Estimates, from a fitted model

# ML-estimated mean atomic volume [Å³]; ML-estimated thermal conductivity [W/(m K)]; ML-estimated formation enthalpy [eV/atom]; ML-estimated highest phonon frequency [cm⁻¹]
Cl₅Cs₂FH₄O₃Ru 20.5 0.76 -1.34 2116
K₂TeI₂.₉₇Cl₃.₀₃ 35.5 0.53 -1.09 252
Hg3Br2O2 21.7 0.79 -0.56 521
HoRu₆Si₆ (holmium ruthenium silicide) 14.10 12.1 -0.71 465
TmMnSb (Pnma) 22.1 3.35 -0.71 210
Sr2Ca2Sb2O 27.5 1.29 -1.80 316
BH₂C₃BrN₂F₂ 13.81 2.12 -0.60 3314
Br₂Cu₃H₆MgO₆ 11.48 2.91 -1.18 2961
AlO₈S₂Tb (P2₁/m, #11) 12.43 2.82 -2.52 1217
Sr2FeOsO6 12.23 3.82 -2.29 752
Sr₂PdP₁.₈₈S₀.₁₂O₈ (C2/m, #12) 14.67 2.66 -2.71 1196
CeGa2Ag 21.0 12.3 -0.51 212
BiBr₄FeSe 30.3 0.58 -0.65 261
Cu₃KMo₃NaO₁₃ 14.01 1.80 -1.75 948
Eu₀.₁Ho₁.₉CuB₄O₁₀ 9.53 4.26 -2.95 1341
Sc8Ni8SeI 17.04 7.7 -0.69 312